# Output of a DFT surrogate for materials that may not exist (not calculations)

[ML-r2SCAN with HSE06 band edges] ScB2 on InGaP2(001) (remark: this method failed a lab check): Φ_Bp = 1.1 eV
[ML-r2SCAN] OsMo2N (P63/mmc, No. 194): E = 477 GPa